Estimates, from a fitted model

For each compound: ML-estimated incompressibility [GPa]; ML-estimated heat of formation [eV/at.]; ML-estimated characteristic Debye temperature [K]
In1 O4 Re1, 200 -1.7 450
Cl1 N1 O3 Sr1, 37 -1.5 280
Cu3 Sb1, 100 -0.03 260
La2CoIr0.37Ti0.63O6, 160 -2.9 390
As1 Co1 Fe1 Zn1, 140 -0.19 340
Ta0.06Nb0.94B (Cmcm, no. 63), 270 -0.8 720
Cu4 O17 P4 Sn1 Sr1, 90 -2.1 480
Al4 Mg1 Se7, 42 -1.2 260